CuZn (110)/monolayer MoSi₂N₄
functional: ML-r²SCAN+rVV10 with HSE06 band edges
remark: this method failed a lab check
electron injection barrier: 0.9 eV